{"compound": "RbK2PuF6", "space_group": "P21/c", "method": "ML-r2SCAN+U and HSE06", "below-bandgap Fresnel reflectance": 0.0311}
{"compound": "KHLi3O2", "space_group": "P21/c", "method": "ML-r2SCAN meta-GGA", "below-bandgap Fresnel reflectance": 0.0584}
{"compound": "CaSc2Ta2O9", "space_group": "Cmc21, no. 36", "method": "ML-HSE06 hybrid DFT", "below-bandgap Fresnel reflectance": 0.123}
{"compound": "ordered Sr0.5Ca0.5TiO3", "space_group": "Pmc21, no. 26", "method": "ML-HSE06 hybrid DFT", "below-bandgap Fresnel reflectance": 0.145}